Estimated by a model fitted to DFT

compound & theory & remark & result \\
\hline
C49 ZrSi2(001) on NaCl-type NaI(100) & surrogate r²SCAN+rVV10 & this method failed a lab check: work of separation & separation work 0.37 J m⁻² \\
orthorhombic CaAg(001) on orthorhombic perovskite YScO3(100) & surrogate r²SCAN+rVV10 & this method failed a lab check: work of separation & separation work 1.46 J m⁻² \\
Fm-3m Pd(111) on F-43m InSb(100) & surrogate r²SCAN+rVV10 & this method failed a lab check: work of separation & separation work 2.45 J m⁻² \\
P63/mmc Nb4AlC3(0001) on R-3 CaSnO3(01-12) & surrogate r²SCAN+rVV10 & this method failed a lab check: work of separation & separation work 2.55 J m⁻² \\
Ca(001) on Nb2O5(110) (B-type pentoxide structure) & surrogate r²SCAN+rVV10 & this method failed a lab check: a work of adhesion's change between two substrates & ideal work of separation (W_sep) 2.31 J m⁻² \\
orthorhombic ScSi(010) on anti-ThCr2Si2-type La2BiO2(103) & surrogate r²SCAN+rVV10 & - & separation work 1.42 J m⁻² \\
triclinic HfZrO4(101) [baddeleyite (-101)] on orthorhombic Ca2SiO4(100) & surrogate r²SCAN+rVV10 & - & separation work 2.15 J m⁻² \\
rhombohedral Bi3Se4(0001) on antifluorite K2S(111) & surrogate r²SCAN+rVV10 & this method failed a lab check: work of separation & separation work 0.23 J m⁻² \\